Estimated by a model fitted to DFT

orthorhombic Pd7Se4(010) on a cubic Ir(111) substrate
functional: estimated r²SCAN+rVV10
ideal work of separation (W_sep): 2.77 J m-2

Fm-3m Co(111) on Fm-3m Ar(110)
functional: estimated r²SCAN+rVV10
remark: this method failed a lab check: work of separation
ideal work of separation (W_sep): 0.15 J m-2

cubic YIr2(110) on an orthorhombic YSi(010) substrate
functional: estimated r²SCAN+rVV10
ideal work of separation (W_sep): 3.68 J m-2

bcc Mo(110) on a cubic Ir(111) substrate
functional: estimated r²SCAN+rVV10
ideal work of separation (W_sep): 6.13 J m-2

pyrite-type PdAs2(111) on a hexagonal Y5Ge3(0001) substrate
functional: estimated r²SCAN+rVV10
ideal work of separation (W_sep): 2.96 J m-2

P-62m Pd2Si(10-10) on P63/mmc Tl(10-10)
functional: estimated r²SCAN+rVV10
ideal work of separation (W_sep): 1.72 J m-2

C2/m Nb2Se(100) on Pm-3m VIr3(111)
functional: estimated r²SCAN+rVV10
ideal work of separation (W_sep): 3.16 J m-2

IrO2(101)/V(110) interface
functional: estimated r²SCAN+rVV10
remark: this method has passed no lab check, and failed one on pairs that react
separation work: 6.3 J m-2

Fm-3m KBr(100) on P212121 Ag2SiO3(001)
functional: estimated r²SCAN+rVV10
ideal work of separation (W_sep): 0.57 J m-2

Cd(0001) on BaO-ended BaZrO3(001) (cubic perovskite structure)
functional: estimated r²SCAN+rVV10
remark: this method failed a lab check: a work of adhesion's change between two substrates
separation work: 0.63 J m-2

P63/mmc Zn(10-10) on R-3c AlF3(01-12)
functional: estimated r²SCAN+rVV10
remark: this method failed a lab check: work of separation
ideal work of separation (W_sep): 0.36 J m-2

P4/nmm BiOBr(001) on Fm-3m RbH(100)
functional: estimated r²SCAN+rVV10
ideal work of separation (W_sep): 0.23 J m-2

BeO(10−10)/La(001) interface
functional: estimated r²SCAN+rVV10
remark: this method failed a lab check: a work of adhesion's change between two substrates
separation work: 0.66 J m-2

cubic RuAl(111) on a cubic Rb2PtCl6(111) substrate
functional: estimated r²SCAN+rVV10
remark: this method failed a lab check: work of separation
ideal work of separation (W_sep): 1.26 J m-2

monoclinic CuAl(001) on a fluorite ThO2(111) substrate
functional: estimated r²SCAN+rVV10
remark: this method failed a lab check: work of separation
ideal work of separation (W_sep): 1.2 J m-2

orthorhombic GeSe(001) on a cubic RbF(100) substrate
functional: estimated r²SCAN+rVV10
ideal work of separation (W_sep): 0.2 J m-2